Neural-network predictions for materials that may not exist

With ML-r2SCAN, we obtain for Al2 As1 Ba2 Mg1 Pt4 (P-4m2, no. 115) a dip reflectivity R_dip of 37.6 %. With ML-r2SCAN, we obtain for La2 O7 Rh2 (Fd-3m, no. 227) a dip reflectivity R_dip of 15.3 %. With ML-r2SCAN, we obtain for Pd1 Ta1 Zn4 (C2/m, no. 12) a dip reflectivity R_dip of 46.6 %. Calculations on Ba6Y9Zr3Al4Cu2 (Cm) with ML-r2SCAN yield a dip reflectivity R_dip of 48.4 %. With ML-r2SCAN, we obtain for Cu1 La2 Sr1 (R3m, no. 160) a dip reflectivity R_dip of 47.5 %. Calculations on Co1 In6 La1 (P4/mmm, no. 123) with ML-r2SCAN yield a dip reflectivity R_dip of 58.4 %. With ML-r2SCAN+rVV10, we obtain for Sn1 Te5 Y6 (C2/m, no. 12) a dip reflectivity R_dip of 20.9 %. Calculations on As1 Ge2 Tc3 (Pnma, no. 62) with ML-r2SCAN+rVV10 yield a dip reflectivity R_dip of 43.1 %. With ML-r2SCAN, we obtain for RuCuGa (I4/mmm) a dip reflectivity R_dip of 47.3 %. Calculations on Al7 Au4 Ti3 (C2/m, no. 12) with ML-r2SCAN yield a dip reflectivity R_dip of 47.7 %. Calculations on Al1 La4 Ru2 (R-3m, no. 166) with ML-r2SCAN yield a dip reflectivity R_dip of 51.0 %. With ML-r2SCAN, we obtain for Pt2TaO6 (P42/mnm) a dip reflectivity R_dip of 18.1 %. With ML-r2SCAN, we obtain for Cr1 Ru1 Ta2 (P4/mmm, no. 123) a dip reflectivity R_dip of 54.3 %. With ML-r2SCAN, we obtain for As3 Ge1 Sc8 Se4 (R-3m, no. 166) a dip reflectivity R_dip of 30.5 %. With ML-r2SCAN, we obtain for Hf3 Sr1 (P63/mmc, no. 194) a dip reflectivity R_dip of 49.6 %. Calculations on Au1 Pd5 V3 (Imm2, no. 44) with ML-r2SCAN yield a dip reflectivity R_dip of 56.3 %.